Q: What does ML-r2SCAN+rVV10 give for a film of TaN(10$\bar{1}$0) (P$\bar{6}$m2) on Ag$_3$PS$_4$(100) (remark: this method failed a lab check)?
A: The work of separation (WoS) is 0.52 J/m².

Task: estimate the ML-r2SCAN+rVV10 result for Pbcn W2C(101) on R-3m Bi2Te2Se(0001) (remark: this method failed a lab check).
Answer: work of separation (WoS) 1.95 J/m²

Q: What does ML-r2SCAN+rVV10 give for a film of RuO$_2$(100) on Sr$_3$SiO(100) (remark: this method failed a lab check)?
A: The work of separation (WoS) is 2.26 J/m².

Task: estimate the ML-r2SCAN+rVV10 result for P63/mmc Sr(10-11) on I4/mmm Cs2HgO2(001) (remark: this method failed a lab check).
Answer: work of separation (WoS) 0.86 J/m²